# Properties predicted by machine learning (not first-principles results)

When a monoclinic As₂Te₃(100)/cubic BaSnO₃(100) junction, fit 4 is calculated with ML-r²SCAN+rVV10 (remark: this method failed a lab check), the ideal work of separation is 0.4 J/m2.
We ran ML-r²SCAN+rVV10 on a rutile-type IrO₂(100)/TiO₂(100) (P4₂/mnm) junction (remark: this method failed a lab check) and found that its ideal work of separation is 2.9 J/m2.